Estimated by a model fitted to DFT

Calculations on a vacant Hf site adjacent to the V_Hf defect in monoclinic HfO2 with ML-predicted HSE06 yield an association energy for v_Hf(-2) + v_Hf(-2) → v_Hf–v_Hf(-4) of 1.39 eV. With surrogate HSE06, we obtain for gold in place of one silicon atom paired with a nickel interstitial in c-Si a binding energy with pair and constituents neutral of 0.64 eV.